Output of a DFT surrogate for known or invented materials (not simulated directly)

Tl₂GeHfS₄ (P1̄) | ML-r²SCAN+rVV10 | equivalent Debye temperature for the first phonon frequency moment: 296 K
Ru₄NiI (P4/mcc) | ML-r²SCAN | equivalent Debye temperature for the first phonon frequency moment: 313 K
RbKCuF₄ (Cmcm) | ML-r²SCAN+U | equivalent Debye temperature for the first phonon frequency moment: 382 K
Zn₂InO₃F (P4/nmm) | ML-r²SCAN | equivalent Debye temperature for the first phonon frequency moment: 568 K
chromium thiophosphate (C2/m) | ML-r²SCAN+rVV10 | equivalent Debye temperature for the first phonon frequency moment: 539 K
Na6LuCoH8 (I4/mcm) | ML-r²SCAN | equivalent Debye temperature for the first phonon frequency moment: 969 K
KBi2Cl7 (P-1) | ML-r²SCAN+rVV10 | equivalent Debye temperature for the first phonon frequency moment: 238 K
Ni2Ag3Br7F19 (R-3) | ML-r²SCAN+U | equivalent Debye temperature for the first phonon frequency moment: 413 K